Surrogate-model predictions

With ML-r2SCAN, we obtain for CrCoPd2 in I-4m2 a reflectance (450 nm) of 57.8 %.
With ML-r2SCAN + spin-orbit coupling, we obtain for Na2In3Sb3 in Pnma a valence spin splitting coefficient α of 0.0000 eV Å.
With ML-r2SCAN, we obtain for Sr2C12HF in R3 a resistivity times mean free path of 35.1 ×10⁻¹⁶ Ω m².
Calculations on ZrTa2Zn in Pmma with ML-r2SCAN yield an interband ε2 (2 eV) of 21.0.
With ML-r2SCAN, we obtain for HfTa5W6 in Immm an interband ε2 (5 eV) of 19.5.
With ML-r2SCAN, we obtain for Ba2Ag3ZnGa4 in P-4m2 an elastic constant (C12) of 24 GPa.
Calculations on CsBe2At3F8 in P-1 with ML-r2SCAN shifted to the HSE06 gap yield a refractive index at 589 nm (along c) of 1.84.
Calculations on Al2O3(OH)2 in C2/m with ML-r2SCAN+U+rVV10 and HSE06 yield a total infrared intensity of 6997 km/mol.